We used a machine-learned model to estimate what the named method would give for every value below; these are not calculations or measurements. Some random noise has been added.

Question: For the Na(Si)–S(i) center in silicon, what is the pair binding energy for neutral defects (energy cost of separating the pair) in surrogate hybrid DFT (HSE06)? Answer: 3.03 eV.
For a N atom occupying an As lattice site neighboring a Ti interstitial defect in zinc-blende boron monoarsenide, the complex binding energy (isolated defects minus complex) for neutral defects at the surrogate hybrid DFT (HSE06) level of theory is about 2.4 eV.
The surrogate DFT (r2SCAN) value of the interfacial segregation energy (energy at the preferred interface site, taking the semiconductor interior as zero) for the sulfur-on-Si substitution at the interface of Si(111) with an overlayer of Mo3Si (remark: an idealized interface) is -3.0 eV.
The surrogate hybrid DFT (HSE06) prediction for the Eb (neutral pair from neutral constituents, positive if bound) of the F–Au complex (F_{Ge}–Au_{Ge}) in zinc-blende SiGe (long-range-ordered alloy) is about 1.5 eV.
Using surrogate hybrid DFT (HSE06), we find that the interstitial trapping energy (energy before capture minus energy after, neutral charge states throughout) for the nitrogen interstitial trapped by the Mg2V complex in diamond-cubic Ge (Fd-3m) is about 3.98 eV.
Applied to one zinc atom in an interstitial position at the plane of contact between Os and Si(111) (remark: an idealized interface), surrogate DFT (r2SCAN) gives the segregation energy per dopant atom as about -1.6 eV.
As for an overlayer of Tl(0001) on delafossite-structured PtCoO2(11-20) with boron impurities at 4.6e14 cm⁻² at the buried interface (remark: not checked against measurements), the relaxed interfacial work of separation with surrogate DFT (r2SCAN) comes out at about 0.7 J/m².
Surrogate DFT (r2SCAN) | one tantalum atom in an interstitial position located at the Si(001)/CuTe boundary (remark: an idealized interface) | interfacial segregation energy | about 0.22 eV
Question: For the interface between Ag(001) and rock salt-structured HfC(001) containing 8.4 atoms/nm² of boron (remark: this method has passed no lab check, and failed one on pairs that react), what is the interfacial work of separation in surrogate r2SCAN+rVV10? Answer: about 2.61 J/m².
Result for an interface between Pd3Sn and SiGe(001) containing an extra iron atom between lattice sites (remark: an idealized interface), surrogate DFT (r2SCAN) level, segregation energy (final minus initial energy as the dopant leaves the semiconductor interior for the best interface site): -1.7 eV.
Density functional theory with surrogate r2SCAN+rVV10 puts the relaxed work of separation for the Ru(0001)/TiSi2(010) (C54 type) junction incorporating an amount of nitrogen equivalent to 0.54 ML (remark: this method has passed no lab check, and failed one on pairs that react) at about 3.74 J/m².
Density functional theory with surrogate DFT (r2SCAN) puts the segregation energy (dopant energy at the best interface site minus that inside the semiconductor) for selenium on the Ge sublattice in the interfacial region of Os (hcp)/Ge(110) (remark: an idealized interface) at -1.9 eV.
Estimated relaxed separation work for W(110)/rock salt-structured HfN(110) with 8.1 atoms/nm² of carbon between film and substrate (remark: this method has passed no lab check, and failed one on pairs that react) (surrogate r2SCAN+rVV10): 4.27 J/m².
As for a P–La defect pair (P_Si–La_Ge) in zinc-blende SiGe (long-range-ordered alloy), the E_bind (energy released on pairing) for neutral pair from neutral constituents with surrogate hybrid DFT (HSE06) comes out at 2.30 eV.
Surrogate DFT (r2SCAN) puts the best-site segregation energy (interface minus semiconductor interior) for the sulfur interstitial at the ErSi/Si(110) interface (remark: an idealized interface) at -2.6 eV.
